compound, symmetry, method, reflectance dip wavelength [nm]
Mg2Zr3Zn15, "Pm-3m, No. 221", ML-r²SCAN, 480
CrNi12Cu3, "P4/mmm, No. 123", ML-r²SCAN, 474
ZrNi2Bi2, P4/nmm, ML-r²SCAN, 467
Mn3PdAl4, "P4/mmm, No. 123", ML-r²SCAN, 475
Ca5Ag4Sb, "P4/mmm, No. 123", ML-r²SCAN, 497
Sm3Ni4Ge4, "Immm, No. 71", ML-r²SCAN, 449
Ba3Si2, "P4/mbm, No. 127", ML-r²SCAN, 536
K2Fe3, "Cmce, No. 64", ML-r²SCAN, 545
Ca4Y4Pt, P-62m, ML-r²SCAN, 512
CrPdAl2, P4/mmm, ML-r²SCAN, 541
ZrInGa9Rh, "R-3m, No. 166", ML-r²SCAN, 538
Ba3LaZn4, "P4/mmm, No. 123", ML-r²SCAN, 651
La6P2NTe3, "C2/m, No. 12", ML-r2SCAN+rVV10, 725
TiNiAgIn, "F-43m, No. 216", ML-r²SCAN, 585
NdPdSb, "P63/mmc, No. 194", ML-r²SCAN, 452
LuCdFe, "P-62m, No. 189", ML-r²SCAN, 501
Th3InN, Pm-3m, ML-r²SCAN, 596
La4Rh12Au, "Im-3m, No. 229", ML-r²SCAN, 481
Zr3C, "R-3m, No. 166", ML-r²SCAN, 504
BaScCu2, "P4/mmm, No. 123", ML-r²SCAN, 548
Zr2NbC3, "P-3m1, No. 164", ML-r²SCAN, 667
Cs2PdAg2, "Immm, No. 71", ML-r²SCAN, 526
BaPd2AgIn4, "R-3m, No. 166", ML-r²SCAN, 458
Y3As2RhIn3, "P-62m, No. 189", ML-r²SCAN, 550
Zr3Fe2Cu, "P4/mmm, No. 123", ML-r²SCAN, 445
BiTa2S7, "I-4m2, No. 119", ML-r²SCAN, 522
CaPd8, I4/mmm, ML-r²SCAN, 435
SrRhSi, "P4/nmm, No. 129", ML-r2SCAN+rVV10, 441
Sc4CuNi2Zn, "R-3m, No. 166", ML-r²SCAN, 563
Mg6NiBi2, P-62m, ML-r²SCAN, 458
Ta2ScCo, "P42/mmc, No. 131", ML-r²SCAN, 524
Y2AsSe, "I41/amd, No. 141", ML-r²SCAN, 681